SrIB$_{3}$ (I4mm) by ML-r²SCAN -> F$_{vib}$(298 K) 40 meV/atom
Fe$_{10}$Al$_{6}$N (P-31m) by ML-r²SCAN -> F$_{vib}$(298 K) 14 meV/atom
CaTaO$_{3}$ (P1) by ML-r²SCAN+U -> F$_{vib}$(298 K) 32 meV/atom
TmAgSn (P6$_{3}$mc) by ML-r²SCAN -> F$_{vib}$(298 K) -55 meV/atom
RhTeCl (C2/m) by ML-r²SCAN+rVV10 -> F$_{vib}$(298 K) -22 meV/atom
MgRh$_{2}$O$_{4}$ (Fd-3m) by ML-r²SCAN -> F$_{vib}$(298 K) 56 meV/atom
CdZnAsP (P2$_{1}$2$_{1}$2$_{1}$) by ML-r²SCAN -> F$_{vib}$(298 K) -28 meV/atom
Ag2MnCr2S6 (C2/m) by ML-r²SCAN -> F$_{vib}$(298 K) -5 meV/atom
SrFe$_{3}$(P$_{2}$O$_{7}$)$_{2}$ (P2$_{1}$/c) by ML-r²SCAN+U -> F$_{vib}$(298 K) 66 meV/atom
Sr$_{3}$Gd$_{6}$Co$_{7}$B$_{17}$ (I4mm) by ML-r²SCAN -> F$_{vib}$(298 K) 40 meV/atom
GaMoO$_{3}$ (P-1) by ML-r²SCAN+U -> F$_{vib}$(298 K) 45 meV/atom
Au$_{4}$C$_{3}$ (R-3m) by ML-r²SCAN -> F$_{vib}$(298 K) 5 meV/atom
NaCa$_{4}$B$_{3}$N$_{6}$ (R-3m) by ML-r²SCAN -> F$_{vib}$(298 K) 59 meV/atom
Y$_{5}$Pb$_{2}$O$_{12}$ (C2/m) by ML-r²SCAN -> F$_{vib}$(298 K) 26 meV/atom
BaCuOF$_{4}$ (Fdd2) by ML-r²SCAN+U -> F$_{vib}$(298 K) 2 meV/atom
Cs$_{3}$Ni$_{7}$B$_{2}$ (R-3m) by ML-r²SCAN -> F$_{vib}$(298 K) -18 meV/atom
ZnHfN$_{2}$ (R-3m) by ML-r²SCAN -> F$_{vib}$(298 K) 26 meV/atom
KLiBH$_{4}$ (Pm) by ML-r²SCAN+rVV10 -> F$_{vib}$(298 K) 128 meV/atom
NiN$_{2}$ (Immm) by ML-r²SCAN -> F$_{vib}$(298 K) 69 meV/atom
Ba$_{2}$AuP (Fm-3m) by ML-r²SCAN -> F$_{vib}$(298 K) -74 meV/atom
CaSc$_{2}$S$_{4}$ (P2/m) by ML-r²SCAN+rVV10 -> F$_{vib}$(298 K) 5 meV/atom
Li$_{8}$TcO$_{6}$ (R-3) by ML-r²SCAN -> F$_{vib}$(298 K) 62 meV/atom
CaLa$_{2}$Sb$_{4}$ (I-42d) by ML-r²SCAN+rVV10 -> F$_{vib}$(298 K) -56 meV/atom
CsFeSe$_{2}$ (C2/c) by ML-r²SCAN+rVV10 -> F$_{vib}$(298 K) -52 meV/atom